Estimates, from a fitted model

Columns: ML-estimated energy gap [eV]; ML-estimated shear modulus G [GPa]; ML-estimated high-frequency dielectric constant; ML-estimated volume modulus [GPa]
Hg3 I8 Rb2 = 2.5 5.5 4.4 11.2
CdTe0.24Se0.76 = 1.5 16 6.4 50.0
Cr1 P1 Se1 = 0.70 40 13 55
Cu3 Sc1 Te3 = 0.22 26 13 53
Zn0.3Cd0.7O = 2.6 38 4.7 138
Cs0.2K0.8InTe2 = 1.8 11 6.4 17.7
Al1.98Ga0.02GeO5 (Pnma, #62) = 7.1 90 2.9 158
InAs0.92P0.08 = 0.45 29 12 60